Machine-learning estimates, not calculations

According to ML-estimated r2SCAN, the +2 state of Cr_i in ZnSe (F-43m) (zinc-blende) has a rate-limiting migration barrier of 0.75 eV.

According to ML-estimated r2SCAN, the -3 state of Cu substituting Ca and migrating via a Ca vacancy in CaF2 (Fm-3m) (fluorite-type) has a migration barrier of 1.59 eV.

At the ML-r2SCAN level, Mn_int(+2) in YOF (rhombohedral) shows a diffusion barrier of 2.01 eV.

At the ML-estimated r2SCAN level, Pt atom at an interstitial site [0] in In0.5Ga0.5As, with In and Ga in alternate (001) planes (the real alloy is mostly random) shows a hopping barrier for long-range diffusion of 0.55 eV.